Surrogate-model predictions

When ScB2(11-20) grown on PrOCl(001) is calculated with ML-estimated r2SCAN+rVV10 (remark: this method failed a lab check: work of separation), the W_sep is 0.54 J/m2.

We ran ML-estimated r2SCAN+rVV10 on Pt3Sn(111) bonded to MoSi2(101) (remark: this method has passed no lab check, and failed one on pairs that react) and found that its W_sep is 3.34 J/m2.

When TaSb2(20-1) grown on PbS(110) is calculated with ML-estimated r2SCAN+rVV10 (remark: this method failed a lab check: work of separation), the W_sep is 0.57 J/m2.

We ran ML-estimated r2SCAN+rVV10 on F-43m ZnS(100) on I-42d CaGeN2(100) and found that its W_sep is 1.86 J/m2.